{"formula": "amorphous Si91N9 at 3.365 g/cm³", "xc": "ML-r2SCAN+rVV10", "remark": "a learned potential made the glass", "formation energy per atom (E_form) [eV per atom]": 0.2}
{"formula": "Cu3Ge12Ir2Ru", "sg": "P3m1, No. 156", "xc": "ML-r²SCAN", "shear modulus of elasticity [GPa]": 40}